Surrogate-model predictions for known or invented materials (not simulated directly)

(113) Ga3InPt4La2 surface (No. 115)
functional: ML-DFT (r2SCAN)
tensile surface stress τ averaged over in-plane directions: 1.36 N/m